ML-r2SCAN predicts that PtAl3 (R-3m) has an unscreened plasma energy of the conduction electrons of 4.67 eV.

ML-r2SCAN predicts that Dy5Si3C (P63/mcm) has an unscreened plasma energy of the conduction electrons of 1.96 eV.

ML-r2SCAN gives SrAlCuGa2 (Imm2) an unscreened plasma energy of the conduction electrons of 5.69 eV.

ML-r2SCAN gives LiRe2Al (P4mm) an unscreened plasma energy of the conduction electrons of 3.07 eV.

ML-r2SCAN gives CaNi3Ge (P2/m) an unscreened plasma energy of the conduction electrons of 3.33 eV.

ML-r2SCAN gives Sr4CaZn5PdAu (P4mm) an unscreened plasma energy of the conduction electrons of 4.09 eV.

ML-r2SCAN gives TiRu3Ga2 (P4/mmm) an unscreened plasma energy of the conduction electrons of 5.52 eV.

ML-r2SCAN gives MgZr6In (P4/mmm) an unscreened plasma energy of the conduction electrons of 2.88 eV.

ML-r2SCAN gives WRh3B2 (C2/m) an unscreened plasma energy of the conduction electrons of 3.90 eV.

ML-r2SCAN gives NbCoPa2 (P4/mmm) an unscreened plasma energy of the conduction electrons of 5.36 eV.

ML-r2SCAN predicts that MgNiAl (P-62m) has an unscreened plasma energy of the conduction electrons of 5.07 eV.

ML-r2SCAN gives Sr3Tl11 (Immm) an unscreened plasma energy of the conduction electrons of 4.15 eV.

ML-r2SCAN predicts that MgPd7Te2 (I4/mmm) has an unscreened plasma energy of the conduction electrons of 3.98 eV.

ML-r2SCAN predicts that TiZr2Rh2CuGa3 (Amm2) has an unscreened plasma energy of the conduction electrons of 2.67 eV.

ML-r2SCAN predicts that LaHf5As2 (Immm) has an unscreened plasma energy of the conduction electrons of 2.88 eV.

ML-r2SCAN predicts that Ca2Ag3 (Cmcm) has an unscreened plasma energy of the conduction electrons of 4.85 eV.

ML-r2SCAN gives PtGa9Al2 (P4/mmm) an unscreened plasma energy of the conduction electrons of 7.44 eV.

ML-r2SCAN gives ScNiIn (P6_3/mmc) an unscreened plasma energy of the conduction electrons of 4.60 eV.

ML-r2SCAN predicts that Sb3In2Sn9 (Immm) has an unscreened plasma energy of the conduction electrons of 5.09 eV.

ML-r2SCAN gives CaTaO (Pnma) an unscreened plasma energy of the conduction electrons of 3.01 eV.

ML-r2SCAN predicts that SiMg2In (Cmcm) has an unscreened plasma energy of the conduction electrons of 4.69 eV.

ML-r2SCAN gives Zr4Sc11Ga9CuPt5 (R3m) an unscreened plasma energy of the conduction electrons of 1.72 eV.

ML-r2SCAN predicts that CaPd4InSn2 (R-3m) has an unscreened plasma energy of the conduction electrons of 6.09 eV.

ML-r2SCAN predicts that Si2Ge2Te2Pb3 (R-3m) has an unscreened plasma energy of the conduction electrons of 1.82 eV.

ML-r2SCAN predicts that ScRhPtAl (F-43m) has an unscreened plasma energy of the conduction electrons of 5.72 eV.

ML-r2SCAN+rVV10 gives La2Se (Cmm2) an unscreened plasma energy of the conduction electrons of 2.47 eV.

ML-r2SCAN gives SrSiIn5 (P4/mmm) an unscreened plasma energy of the conduction electrons of 5.78 eV.

ML-r2SCAN predicts that Fe3CuNi2GePd8 (R-3m) has an unscreened plasma energy of the conduction electrons of 4.90 eV.

ML-r2SCAN gives AuRu2SiP (I4mm) an unscreened plasma energy of the conduction electrons of 3.88 eV.

ML-r2SCAN gives Ta4MnRh (P4/mcc) an unscreened plasma energy of the conduction electrons of 2.80 eV.

ML-r2SCAN predicts that InY9Al3 (Pbca) has an unscreened plasma energy of the conduction electrons of 1.45 eV.

ML-r2SCAN gives Ba2CoIn3Ge4 (P-4m2) an unscreened plasma energy of the conduction electrons of 3.17 eV.